# Properties predicted by machine learning for real and hypothetical materials

Al₁₅InMg₈Ge₈N₃₂ [#82]
functional: ML-DFT-r2SCAN
incompressibility: 182 GPa